Estimates, from a fitted model

Columns: ML-estimated coefficient of thermal conductivity [W/(m K)]; ML-estimated volume per atom [Å³]; ML-estimated enthalpy of formation ΔH_f [eV per atom]; ML-estimated bulk modulus [GPa]; ML-estimated melting point [K]
zirconium yttrium oxide Zr0.9Y0.1O1.926 = 2.93 11.64 -3.80 183 2374
BeCO3 = 9.2 8.94 -2.16 79 982
lutetium sulfide LuS2 = 2.76 19.21 -1.87 93 1794
Tb3Cd2Sb3O14 = 2.08 12.77 -2.47 163 1835
copper chromium tin sulfide CuCr0.8Sn1.2S4 = 1.24 19.20 -0.62 74 1160
barium ytterbium nickel arsenide Ba3Yb2Ni6As8 = 11.4 20.3 -0.84 67 1492
YSbS2O = 2.10 20.6 -1.84 61 1322
dysprosium iron oxide Dy3FeO6 = 4.03 13.32 -3.35 157 2201
BiHg2K3Cs2F12 = 0.472 19.39 -2.42 35.6 872
hafnium palladium sulfide Hf3Pd3S4 = 6.9 16.92 -1.22 133 1698
SnICl = 0.67 31.5 -0.81 21.5 536
Rb3VSe4 = 0.73 34.4 -1.16 16.8 992
intermetallic NbPdSn [F-43m, no. 216] = 5.5 18.16 -0.38 145 1557
silver telluride Ag0.13Te0.87 = 7.3 31.1 -0.02 32.9 659
AgCdSbP2O8 = 1.08 13.63 -1.90 58 1050
cesium vanadium selenide Cs3VSe4 [I-43m, no. 217] = 0.58 38.4 -1.20 15.6 1032
cadmium silicide Cd2Si = 7.4 21.9 0.02 63 854
Yb0.06Sc0.94BO3 = 15.4 10.26 -3.36 168 1952
Sr3Sm6Mn2O16 = 1.52 13.41 -3.29 144 2226
cadmium strontium fluoride Cd0.6Sr0.4F2 = 1.95 14.44 -3.12 76 1353
intermetallic HfCoIn [F-43m, no. 216] = 6.4 17.45 -0.37 138 1557
silver phosphide Ag3P = 26.3 17.45 0.03 81 953
Ag3NaS3.95Se0.05 = 0.417 21.1 -0.36 41.7 839
Sr4BAs2HO3 = 1.77 20.1 -2.06 45.4 1454
intermetallic RuPt3 = 58 14.66 0.04 278 1873
N0.92Pd0.08 = 4.71 14.74 0.68 9.6 318
Tm4Si2Se3O7 [I4_1/amd, no. 141] = 2.64 14.83 -3.11 119 1900
Al1.9Ga0.1GeTe = 8.9 26.3 -0.32 55 1208
F3As [Pnma, no. 62] = 1.25 16.36 -2.18 9.6 299
LiY0.61Lu0.39F4 = 4.27 11.81 -4.05 84 1133
terbium telluride Tb2Te3 = 1.06 30.9 -1.60 54 1797
copper holmium sulfide CuHo2S4 = 1.63 21.5 -1.80 78 1625